Machine-learning estimates, not calculations

crystal  functional  remark  interfacial work of separation [J m-2]
Fm-3m LaH2(111)/Fm-3m Mg2Ge(111) interface  ML-r2SCAN+rVV10  this method failed a lab check: work of separation  0.93
Fm-3m Al(100)/P6_3/mcm Sc5Si3(10-10) interface  ML-r2SCAN+rVV10  -  2.57
P-3m1 Ni2In3(01-11)/Cmcm BaPdS2(010) interface  ML-r2SCAN+rVV10  this method failed a lab check: work of separation  0.92
I-42m Cu2CdSnTe4(001)/Fm-3m BaO(100) interface  ML-r2SCAN+rVV10  -  0.4
P3_121 BeF2(10-10)/Pmc2_1 AlGaN2(010) [wurtzite (10-10)] interface  ML-r2SCAN+rVV10  -  1.76
P4_32_12 Cu2S(101)/F-43m AlAs(100) interface  ML-r2SCAN+rVV10  -  1.25
R-3m PdCoO2(0001)/Pnnm RuP2(010) interface  ML-r2SCAN+rVV10  this method failed a lab check: work of separation  4.42
Fm-3m Co2MnSn(111)/Im-3m Ta(110) interface  ML-r2SCAN+rVV10  -  4.96
I4/mcm Ta2Si(101)/Pm-3m TiRe(111) interface  ML-r2SCAN+rVV10  -  5.49
I4/mmm In(001)/Fd-3m LaMg2(100) interface  ML-r2SCAN+rVV10  -  2.42
Pnma PtSi(011)/P6_3/mmc Tm(10-10) interface  ML-r2SCAN+rVV10  -  4.04
C2/m TaAs2(10-1)/Pm-3m TmAu(111) interface  ML-r2SCAN+rVV10  -  2.48
P4_2/mnm MgF2(100)/I4_1/amd YPO4(100) interface  ML-r2SCAN+rVV10  -  0.76
P6_3/mmc AuSn(0001)/P-3m1 CaCd2As2(0001) interface  ML-r2SCAN+rVV10  this method failed a lab check: work of separation  1.64
P4_2/mnm SnO2(101)/P6_3mc MgTe(10-10) interface  ML-r2SCAN+rVV10  -  1.01
Cmce CoGe2(110)/P3_121 Te(10-10) interface  ML-r2SCAN+rVV10  this method failed a lab check: work of separation  1.62
Cmcm HfGe2(010)/Cmc2_1 Ca3Ti2O7(100) interface  ML-r2SCAN+rVV10  this method failed a lab check: work of separation  2.35
F-43m ZnS(100)/F-43m ZnTe(100) interface  ML-r2SCAN+rVV10  -  0.8
Pm-3n V3Ge(111)/P-3m1 ZrTe2(0001) interface  ML-r2SCAN+rVV10  -  2.23
R-3m BaGeF6(01-12) on Pnma Cd2GeAs4(001)  ML-r2SCAN+rVV10  -  0.29
Y(0001) bonded to B-ended aluminium diboride-structured HfB2(0001)  ML-r2SCAN+rVV10  this method has passed no lab check, and failed one on pairs that react  5.27
Imm2 Cu2SnTe3(121)/C2/m TaSb2(10-1) interface  ML-r2SCAN+rVV10  -  0.75
R-3m KNdTe2(10-14)/P4_2/mnm NiF2(110) interface  ML-r2SCAN+rVV10  -  0.61
I-42d CuInS2(110)/P31c Si3N4(10-10) interface  ML-r2SCAN+rVV10  -  1.77
Fm-3m Ag(100)/R-3m Bi2Te2Se(0001) interface  ML-r2SCAN+rVV10  this method failed a lab check: work of separation  0.8
R-3m LiCoO2(0001) on R-3m KLaTe2(0001)  ML-r2SCAN+rVV10  -  0.86
R3m GeTe(11-20)/P4_2/mnm SnO2(101) interface  ML-r2SCAN+rVV10  -  0.79
Pm-3m YbIn(111)/P6_3/mmc Re(10-11) interface  ML-r2SCAN+rVV10  -  3.02
Pm-3m NbRh3(111) on R-3c NdAlO3(10-11)  ML-r2SCAN+rVV10  this method failed a lab check: work of separation  1.63
P63/mcm Sc5Si3(0001) on P63/mmc Nd(0001)  ML-r2SCAN+rVV10  -  2.22
P4/mmm FePd(101) on I4/mcm CuAl2(101)  ML-r2SCAN+rVV10  -  3.18
P6_3/mmc Mg(0001)/P6_3/mmc MnSb(10-11) interface  ML-r2SCAN+rVV10  -  1.62